ML estimates for possibly hypothetical materials (not first-principles results).

Task: estimate the ML-r²SCAN+rVV10 with HSE06 band edges result for single-layer SnS/TiTe2 (remark: this method failed a lab check).
Answer: n-type SBH 1.72 eV

Q: What does ML-r²SCAN+U+rVV10 give for Ca6Sc2B6Mo3Br15O15 in P-1?
A: The effective mass of holes is 14.8 mₑ.

Task: estimate the ML-r²SCAN result for CuAu9In2 in P4/mmm.
Answer: modulus of elasticity in shear 16.8 GPa

Q: What does ML-r²SCAN+U give for double perovskite Ba2NiWO6 (110) (from the bulk band edges)?
A: The ionization energy is 6.48 eV.